Crystal, Functional, Remark, Effective work function [eV]
crystalline Nb3W on amorphous SiO2, ML-DFT-r2SCAN, a learned potential made the glass; this method failed a lab check, 4.01